# Properties predicted by machine learning for possibly hypothetical materials

[ML-HSE06 + spin-orbit coupling] junction between Hg0.3125Zn0.625Cd0.0625S0.625Se0.375 and Al0.5625Ga0.4375As, coherently strained to (001)-oriented Al0.0625Ga0.9375As0.4375P0.5625 (remark: this method failed a lab check): hole barrier from the first layer into the second = -0.67 eV
[ML-HSE06 + spin-orbit coupling] junction between GaP0.9375Sb0.0625 and AlP, coherently strained to (001)-oriented GaAs (remark: this method failed a lab check): hole barrier from the first layer into the second = 0.76 eV
[ML-HSE06 + spin-orbit coupling] junction between In0.9375Al0.0625As0.6875Sb0.3125 and In0.5Al0.5As, coherently strained to (110)-oriented GaSb (remark: this method failed a lab check): hole barrier from the first layer into the second = 0.45 eV
[ML-HSE06 + spin-orbit coupling] junction between GaAs0.625Sb0.375 and Hg0.125Cd0.75Mg0.125S, coherently strained to (110)-oriented InP (remark: this method failed a lab check): hole barrier from the first layer into the second = 1.74 eV
[ML-HSE06 + spin-orbit coupling] junction between Ge and Zn0.4375Cd0.5625S0.6875Te0.3125, coherently strained to (001)-oriented InP (remark: this method failed a lab check): hole barrier from the first layer into the second = 1.17 eV
[ML-HSE06 + spin-orbit coupling] junction between In0.5Ga0.5P and In0.5625Al0.4375P, coherently strained to (110)-oriented In0.3125Al0.6875As (remark: this method failed a lab check): hole barrier from the first layer into the second = 0.25 eV
[ML-HSE06 + spin-orbit coupling] junction between In0.5625Al0.25Ga0.1875As and Al0.25Ga0.75P, coherently strained to (001)-oriented AlAs0.8125P0.1875 (remark: this method failed a lab check): hole barrier from the first layer into the second = 0.54 eV
[ML-HSE06 + spin-orbit coupling] junction between In0.4375Al0.5625As and In0.8125Ga0.1875As0.6875P0.3125, coherently strained to (001)-oriented GaAs0.375Sb0.625 (remark: this method failed a lab check): hole barrier from the first layer into the second = -0.14 eV
[ML-HSE06 + spin-orbit coupling] junction between Ge and InP, coherently strained to (110)-oriented GaAs0.5625Sb0.4375 (remark: this method failed a lab check): hole barrier from the first layer into the second = 1.01 eV
[ML-HSE06 + spin-orbit coupling] junction between GaAs and In0.625Ga0.375P, coherently strained to (001)-oriented InP (remark: this method failed a lab check): hole barrier from the first layer into the second = 0.46 eV
[ML-HSE06 + spin-orbit coupling] junction between Zn0.5Cd0.5Se and InP, coherently strained to (001)-oriented In0.25Ga0.75As (remark: this method failed a lab check): hole barrier from the first layer into the second = -0.38 eV
[ML-HSE06 + spin-orbit coupling] In0.1875Ga0.8125P/Ga0.25Al0.75As0.9375P0.0625 on AlP(110) (remark: this method failed a lab check): hole barrier from the first layer into the second = -0.17 eV
[ML-HSE06 + spin-orbit coupling] junction between In0.6875Ga0.3125P and GaAs, coherently strained to (001)-oriented In0.6875Ga0.3125P (remark: this method failed a lab check): hole barrier from the first layer into the second = -0.49 eV
[ML-HSE06 + spin-orbit coupling] junction between Si0.9375Sn0.0625 and Si0.9375Ge0.0625, coherently strained to (001)-oriented GaAs (remark: this method failed a lab check): hole barrier from the first layer into the second = 0.05 eV
[ML-HSE06 + spin-orbit coupling] junction between In0.1875Al0.625Ga0.1875As and ZnSe0.9375Te0.0625, coherently strained to (110)-oriented GaAs (remark: this method failed a lab check): hole barrier from the first layer into the second = 0.63 eV
[ML-HSE06 + spin-orbit coupling] Zn0.5625Cd0.4375Se/InP on In0.375Al0.625As(001) (remark: this method failed a lab check): hole barrier from the first layer into the second = -0.39 eV